Estimates from a network trained on simulations for materials that may not exist (not calculations):

Q: What does ML-HSE06 give for the (01-12) InAlO3 surface (space group R32) (from the bulk band edges)?
A: The ionisation energy is 7.28 eV.

Q: What does ML-r2SCAN+rVV10 give for the (001) BaLaAgTe2S surface (space group Cmcm) (from the bulk band edges)?
A: The ionisation energy is 4.63 eV.

Q: What does ML-r²SCAN give for the (11-20) MgZnO2 surface (space group P3m1) (from the bulk band edges)?
A: The ionisation energy is 5.79 eV.

Q: What does ML-r²SCAN give for the (001) NaClO4·H2O surface (space group C2/c) (from the bulk band edges)?
A: The ionisation energy is 8.12 eV.

Task: estimate the ML-r2SCAN+rVV10 result for the (331) surface of K2PdCl6 (space group Fm-3m) (from the bulk band edges).
Answer: ionisation energy 7.49 eV

Task: estimate the ML-HSE06 result for the (100) CoScF6 surface (space group Fm-3m) (from the bulk band edges).
Answer: ionisation energy 11.42 eV

Q: What does ML-r2SCAN+rVV10 give for the (001) Ba4As2O surface (space group I4/mmm) (from the bulk band edges)?
A: The ionisation energy is 3.21 eV.

Task: estimate the ML-r²SCAN result for the (100) Hf2ON2 surface (space group C2/c) (from the bulk band edges).
Answer: ionisation energy 5.75 eV

Q: What does ML-HSE06 give for the (0001) surface of Zn2InTaO6 (space group R3) (from the bulk band edges)?
A: The ionisation energy is 7.33 eV.

Task: estimate the ML-r²SCAN result for the (010) CaPd2O5 surface (space group P-1) (from the bulk band edges).
Answer: ionisation energy 6.06 eV

Task: estimate the ML-HSE06 result for the (100) SiPbS4 surface (space group Pa-3) (from the bulk band edges).
Answer: ionisation energy 5.95 eV

Q: What does ML-r²SCAN give for the (111) Ba2Ge surface (space group Fm-3m) (from the bulk band edges)?
A: The ionisation energy is 2.00 eV.

Q: What does ML-r²SCAN give for the (103) Ce2PoO2 surface (space group I4/mmm) (from the bulk band edges)?
A: The ionisation energy is 3.18 eV.

Q: What does ML-HSE06 give for the (001) Rb2TiCO5 surface (space group P4/nmm) (from the bulk band edges)?
A: The ionisation energy is 4.07 eV.

Task: estimate the ML-HSE06 result for the (100) GdOI surface (space group P4/nmm) (from the bulk band edges).
Answer: ionisation energy 6.02 eV

Q: What does ML-r²SCAN give for the (010) Rb2Ag(SCN)3 surface (space group P21/c) (from the bulk band edges)?
A: The ionisation energy is 5.47 eV.